About these data: all values are estimated by a machine-learned model of the named method and are neither calculated nor measured. Some random noise has been added.

For the H_i defect sitting between the Zr3Cu4Si2 film and the Si(110) surface (remark: an idealized interface), the ML-DFT (r2SCAN) segregation energy (minimum dopant energy over interface sites minus its energy within the semiconductor) is -1.21 eV.
With the ML-DFT (r2SCAN) functional, the interface segregation energy (referenced to the dopant inside the semiconductor, negative if the best interface site attracts it) for substitutional zinc located at the Si(111)/Ti2In5 boundary (remark: an idealized interface) works out to -1.57 eV.
ML-DFT (r2SCAN) | the iron interstitial sitting between the HfH2 film and the Si(111) surface (remark: an idealized interface) | interface segregation energy (referenced to the dopant inside the semiconductor, negative if the best interface site attracts it) | -1.54 eV
The entry for indium on a host lattice site at the buried interface of HfC-covered SiGe(100) (remark: an idealized interface) records the ML-DFT (r2SCAN) bulk-to-interface transfer energy (dopant energy at the best interface site minus that in the semiconductor) as -1.18 eV.
